ML-r²SCAN predicts that a (310)-oriented KNbO7Se2 surface (Cmc21) has a VBM depth below vacuum of 6.56 eV.
ML-r2SCAN+rVV10 with HSE06 band edges predicts that TaN(10-10) (P-62m) on hexagonal WSe2(0001) (remark: this method failed a lab check) has a Schottky barrier height for electrons of 0.40 eV.